About these data: all values are estimated by a machine-learned model of the named method and are neither calculated nor measured. Some random noise has been added.

The entry for the H interstitial at the interface of La2Ni3 (relaxed from COD 1540869) on Si(001) (remark: an idealized interface) records the surrogate DFT (r2SCAN) best-site segregation energy as -1.9 eV.
Turning to a single Al atom replacing Si at the Y3Si5/SiGe(001) interface (remark: an idealized interface), the surrogate DFT (r2SCAN) bulk-to-interface segregation energy amounts to about -1.34 eV.
The short answer is that the surrogate DFT (r2SCAN) segregation energy (final minus initial energy as the dopant leaves the semiconductor interior for the best interface site) for the Pd2Ge/SiGe(001) heterointerface hosting the Mo interstitial (remark: an idealized interface) is about -1.94 eV.
With the surrogate DFT (r2SCAN) functional, the segregation energy per atom (most stable interface position minus a position inside the semiconductor) for an extra Ru atom between lattice sites sitting between the a-Sn0.6Zn0.4O1.6 film and the Si(001) surface (remark: an idealized interface; a learned potential made the glass) works out to 0.2 eV.
With surrogate DFT (r2SCAN), the dopant segregation energy for an interstitial Hf atom in the interfacial region of Zr5Ge3/SiGe(110) (remark: an idealized interface) is -2.7 eV.
In the case of an interface between Pd2As and Si(001) containing one Al atom in an interstitial position (remark: an idealized interface), the segregation energy (final minus initial energy as the dopant leaves the semiconductor interior for the best interface site) from surrogate DFT (r2SCAN) is -2.5 eV.
Based on surrogate DFT (r2SCAN), the segregation energy per dopant atom for an interstitial Ag atom at the interface of Si(110) with an overlayer of CaGe (remark: an idealized interface) is estimated at -2.88 eV.
With surrogate DFT (r2SCAN), the segregation energy (negative when the best interface site is more stable than a site inside the semiconductor) for an extra Cl atom between lattice sites at the interface between Er5Si3 (Mn5Si3 type) and Si(111) (remark: an idealized interface) is -6.9 eV.
We consider the VGe2/Si(001) heterointerface hosting an interstitial Sc atom (remark: an idealized interface), for which the surrogate DFT (r2SCAN) segregation energy (energy change on moving the dopant from inside the semiconductor to its most stable interface site) is -3.03 eV.
Our surrogate DFT (r2SCAN) estimate of the interfacial segregation energy (energy at the preferred interface site, taking the semiconductor interior as zero) for C at a site normally held by Si sitting between the YGe (CrB type) film and the Si(111) surface (remark: an idealized interface) is about -0.6 eV.
We report the surrogate DFT (r2SCAN) solute segregation energy (energy with the dopant at its preferred interface site less that with it in the semiconductor) for the Cu interstitial at the interface of Ge(110) with an overlayer of Zr5Ge3 (remark: an idealized interface) as about -1.8 eV.
For the Si_Ge substitutional defect in the interfacial region of NiSi2/Ge(111) (remark: an idealized interface), the segregation energy per dopant atom expected from surrogate DFT (r2SCAN) is -0.1 eV.
In this work, the dopant segregation energy (positive if the dopant prefers the semiconductor interior to every interface site) for an interface between a-Nb2O5 and Si(001) containing substitutional Ge (remark: an idealized interface; a learned potential made the glass) at the surrogate DFT (r2SCAN) level is 0.0 eV.
The best-site segregation energy (interface minus semiconductor interior) obtained with surrogate DFT (r2SCAN) for an interstitial Li atom at the interface that Ge(110) forms with CoSi2 (fluorite type) (remark: an idealized interface) is -0.84 eV.
For the dopant segregation energy for a single As atom replacing Si at the interface between YCu5 and Si(001) (remark: an idealized interface), the surrogate DFT (r2SCAN) value is -1.32 eV.
With surrogate DFT (r2SCAN), the segregation energy for an interstitial N atom at the interface between TiCu and Si(001) (remark: an idealized interface) is -2.35 eV.
In the case of the Yb3Ge5 (AlB2 type with ordered vacancies)/Ge(001) interface with an interstitial C atom (remark: an idealized interface), the dopant segregation energy (positive if the dopant prefers the semiconductor interior to every interface site) from surrogate DFT (r2SCAN) is -2.7 eV.
Note that the surrogate DFT (r2SCAN) best-site segregation energy for the As-on-Si substitution at the interface between a-Y0.8Sr0.2O1.4 and Si(001) (remark: an idealized interface; a learned potential made the glass) is about -0.9 eV.
